Machine-learning estimates, not calculations

ML-predicted HSE06 gives the B_C-Sb_Si pair in 4H-SiC (P63mc) (remark: shallow levels aren't counted) a ε(+1/0) referenced to the valence band edge of 0.17 eV.
surrogate HSE06 gives the nearest-neighbour configuration of Ti at a site normally held by Al and an interstitial Co atom in wurtzite AlN (P63mc) (remark: shallow levels aren't counted) a transition level above valence band (+2/+1) of 2.64 eV.
surrogate HSE06 gives the nearest-neighbour configuration of an interstitial Li atom and a single P atom replacing O in α-Al2O3 (remark: shallow levels aren't counted) a transition level for +3/+2 relative to the VBM of 1.6 eV.
surrogate HSE06 predicts that a nearest-neighbor pair of interstitial Cr and Se replacing a N atom in wurtzite GaN (P63mc) (remark: shallow levels aren't counted) has a +4/+3 level, VBM-referenced of 0.14 eV.